Estimated by a model fitted to DFT

- hexagonal close-packed Os (0001)/hexagonal LiO (0001): estimated r2SCAN+rVV10 (remark: this method failed a lab check: work of separation) W_sep 1.09 J/m2
- rhombohedral Bi2Te2S (0001)/palmierite-type Ba3V2O8 (0001): estimated r2SCAN+rVV10 W_sep 0.27 J/m2
- trigonal CaI2 (0001)/cubic InSb (111)B: estimated r2SCAN+rVV10 W_sep 0.16 J/m2
- cubic Ti2C (110)/cubic RuAl (110): estimated r2SCAN+rVV10 W_sep 4.18 J/m2